Values estimated by a neural network (not simulated directly):

We ran ML-r2SCAN on Ti6FeAl(2 1 1) (Pm-3, #200) and found that its work function φ is 3.74 eV.
When Ti4Nb2AlC3(10-10) (P63/mmc, #194) is calculated with ML-PBEsol, the work function φ is 4.10 eV.
When the (114) surface of Ag2CuS2 (Immm) is calculated with ML-r2SCAN, the work function φ is 5.41 eV.
When CeMn2Si2(1 0 2) (I4/mmm, #139) is calculated with ML-r2SCAN, the work function φ is 3.55 eV.